B₁₀Ca₈₃Ta₇ metallic glass by ML-r²SCAN (remark: a learned potential made the glass; the modulus is about 15% above a fully relaxed glass's) -> elastic modulus 19.1 GPa
Sr₄GeP₄ (P4̄3n, no. 218) by ML-r²SCAN+rVV10 -> elastic shear modulus 32.5 GPa